Estimates from a network trained on simulations (not calculations)

ML-r2SCAN predicts that Pt8BiZn6AlY4 [P-3m1] has a rigidity modulus of 31.5 GPa.
ML-r2SCAN gives GaFe3B2 [P6/mmm] a rigidity modulus of 108 GPa.